Surrogate-model predictions

We ran ML-predicted HSE06 on the K_i-F_i complex in zinc-blende SiGe (an ordered alloy) and found that its E_bind ((F_i–K_i)^{×} formed from F_i′ + K_i^{•}, positive = bound) is 0.6 eV.